Estimates from a network trained on simulations for known or invented materials (not simulated directly)

At the ML-DFT-r2SCAN level, Al₂PdSr₄ (P2/m, No. 10) shows a shear modulus of 12 GPa.